Machine-learning estimates, not calculations

palmierite-type strontium orthovanadate (0001) on top of trigonal SrMg₂Bi₂(0001)
functional: ML-estimated r2SCAN+rVV10
work per unit area to separate the interface into two free surfaces: 0.9 J/m²

B2 TiRe(100) on top of orthorhombic calcium orthostannate (010)
functional: ML-estimated r2SCAN+rVV10
remark: this method failed a lab check: work of separation
work per unit area to separate the interface into two free surfaces: 3.35 J/m²

Fm-3m Pb(100) on C2/m TaAs2(20-1)
functional: ML-estimated r2SCAN+rVV10
work per unit area to separate the interface into two free surfaces: 1.23 J/m²

MAX-phase V₂GaC(0001) on top of orthorhombic chromium monoboride (010)
functional: ML-estimated r2SCAN+rVV10
work per unit area to separate the interface into two free surfaces: 5.82 J/m²

P-3m1 Ag2F(10-10) on P-3m1 Nd2O2S(0001)
functional: ML-estimated r2SCAN+rVV10
remark: this method failed a lab check: work of separation
work per unit area to separate the interface into two free surfaces: 1.34 J/m²

spinel cobalt(II,III) oxide (100) on top of orthorhombic osmium diphosphide (101)
functional: ML-estimated r2SCAN+rVV10
work per unit area to separate the interface into two free surfaces: 2.69 J/m²

TiN(001) on MgTiO3(0001) (ilmenite structure)
functional: ML-estimated r2SCAN+rVV10
remark: this method failed a lab check: a work of adhesion's change between two substrates
reversible work per unit area to separate the interface into two free surfaces: 0.93 J/m²

tetragonal copper dialuminide (211) on top of CaCu5-type YCo₅(11-21)
functional: ML-estimated r2SCAN+rVV10
work per unit area to separate the interface into two free surfaces: 3.81 J/m²

I41md TaAs(101) on Cmcm CrB(010)
functional: ML-estimated r2SCAN+rVV10
work per unit area to separate the interface into two free surfaces: 4.07 J/m²

β-TeO₃(11-20) on top of tetragonal strontium disulfide (112)
functional: ML-estimated r2SCAN+rVV10
work per unit area to separate the interface into two free surfaces: 1.96 J/m²

zinc(0001) in contact with Pt-terminated PtCoO₂(0001)
functional: ML-estimated r2SCAN+rVV10
remark: this method has passed no lab check, and failed one on pairs that react
reversible work per unit area to separate the interface into two free surfaces: 3.96 J/m²

hexagonal niobium diselenide (0001) on top of rhombohedral TlErS₂(0001)
functional: ML-estimated r2SCAN+rVV10
remark: this method failed a lab check: work of separation
work per unit area to separate the interface into two free surfaces: 0.26 J/m²

tetragonal CoPt(101) on top of hexagonal manganese arsenide (10-10)
functional: ML-estimated r2SCAN+rVV10
work per unit area to separate the interface into two free surfaces: 2.4 J/m²

tetragonal zinc tin phosphide (110) on top of cubic SiGe(110)
functional: ML-estimated r2SCAN+rVV10
work per unit area to separate the interface into two free surfaces: 2.53 J/m²

tetragonal CuBSe₂(101) on top of loellingite iron diarsenide (010)
functional: ML-estimated r2SCAN+rVV10
work per unit area to separate the interface into two free surfaces: 0.78 J/m²

hexagonal technetium(0001) on top of hexagonal palladium silicide (11-21)
functional: ML-estimated r2SCAN+rVV10
work per unit area to separate the interface into two free surfaces: 4.09 J/m²